Values estimated by a neural network for materials that may not exist (not first-principles results):

[ML-r²SCAN] amorphous Mg48Al45Si7 oxide (remark: a learned potential made the glass): formation energy = -2.98 eV/atom
[ML-r²SCAN+D3] melt-quenched amorphous Ge0.18Si0.18As0.4Se0.09S0.15 (remark: a learned potential made the glass): formation energy = -0.07 eV/atom